At the ML-r²SCAN level, MgNa$_{4}$Sb$_{3}$O$_{12}$ [Im$\bar{3}$m] shows a formation energy of -1.6 eV/atom.
At the ML-r²SCAN+rVV10 level, I41/amd Sn(100) on P63/mcm Nb5N6(0001) (remark: this method failed a lab check) shows a work of separation of 1.7 J/m².
According to ML-r²SCAN+rVV10, the ordered NaSe$_{0.5}$S$_{0.5}$ (10$\bar{1}$0) surface [P$\bar{3}$m1] has an ionization energy of 3.4 eV.
At the ML-r²SCAN+rVV10 with HSE06 band edges level, Pd(001) on GeO2(101) (rutile structure) shows an electron barrier of 1.0 eV.
According to ML-r²SCAN+rVV10 with HSE06 band edges, Os(0001) on ThO2(111) (fluorite structure) has an electron barrier of 2.7 eV.
According to ML-HSE, ordered CaMg$_{0.5}$Hg$_{0.5}$S$_{2}$ [I$\bar{4}$2m] has a predicted band gap of 2.9 eV.
According to ML-r²SCAN, AlPd$_{8}$ [I4/mmm] has a plasma frequency of 5.5 eV.
At the ML-r²SCAN+rVV10 level, Al$_{0.75}$Nb$_{0.14}$La$_{0.11}$O$_{x}$ glass (remark: a learned potential made the glass) shows a density of 4.0 g/cm³.
According to ML-r²SCAN with HSE06 band edges, a tin-for-bismuth substitution in BiAlNi$_{2}$Ti$_{2}$ [I$\bar{4}$2d] (remark: further charges may be stable) has a transition level above valence band (0/-1) of 0.0 eV.
According to ML-r²SCANh, ordered AgCd$_{0.5}$Mg$_{1.5}$GaS$_{4}$ [P1] (remark: without LO-TO splitting) has a highest zone-center phonon frequency of 375 cm-1.
According to ML-r²SCAN, Hf$_{2}$TeAl$_{3}$ [P6$_{3}$/mmc] has a shear modulus of 68 GPa.
According to ML-r²SCAN+rVV10 with HSE06 band edges, Te on S's site in Li2In2Te2SeS [Cc] (in the growth that favours it most) (remark: further charges may be stable) has a formation energy with Fermi level in mid gap of -0.1 eV.
At the ML-r²SCAN+rVV10 with HSE06 band edges level, the rock-salt KF(100)/cubic PbTe(100) interface, fit 2 shows a valence offset (film less substrate) of -4.1 eV.
At the ML-r²SCAN+rVV10 level, the VO$_{2}$Br (001) surface [Pnma] shows a surface energy of 0.2 J/m2.
At the ML-RPBE level, the SnCdAg$_{2}$S$_{4}$ (102) surface [I$\bar{4}$] shows an adsorption energy of OOH by RPBE of 4.0 eV.
According to ML-r²SCAN+rVV10, B-Al-O-N glass (cation ratio B:Al = 73:27, N/(N+O) = 0.32) (remark: a learned potential made the glass) has a Young's modulus of 87 GPa.
According to ML-r²SCAN with HSE06 band edges, a nitrogen-for-oxygen substitution in Sr$_{7}$ZrB$_{6}$O$_{18}$ [R$\bar{3}$] (remark: further charges may be stable) has a transition level above valence band (+1/0) of 0.6 eV.
At the ML-r²SCAN+rVV10 level, Fm-3m Li2S(110) on Fm-3m MgS(100) (remark: this method failed a lab check) shows a work of separation of 0.6 J/m².
At the ML-r²SCAN+rVV10 level, Al-Si-O-N glass (cation ratio Al:Si = 69:31, N/(N+O) = 0.41) (remark: a learned potential made the glass) shows a Young's modulus of 182 GPa.
At the ML-r²SCAN+rVV10, without spin-orbit coupling, over all directions level, Ba3Ti2O5S2 [I213] shows a mean electron effective mass of 1.6 m_e.
At the ML-r²SCAN+rVV10 level, amorphous Mo34Al33Ta19Ti14 oxide (remark: a learned potential made the glass) shows a Young's modulus of 77 GPa.
According to an ML model of the study of a defect (r²SCAN, against HSE06's band edges), a nitrogen-for-oxygen substitution in VAcO$_{4}$ [P2$_{1}$/c] (remark: further charges may be stable) has a defect's formation energy in mid-gap, under the growth that favours it of 2.3 eV.
According to ML-HSE, interstitial P in Ag4SiP8 [I41/a] (remark: further charges may be stable) has a transition level above valence band (+1/0) of 0.8 eV.
According to ML-r²SCAN+rVV10, Si-Bi-Sr-O-N glass (cation ratio Si:Bi:Sr = 81:13:6, N/(N+O) = 0.06) (remark: a learned potential made the glass) has a density of 3.2 g/cm³.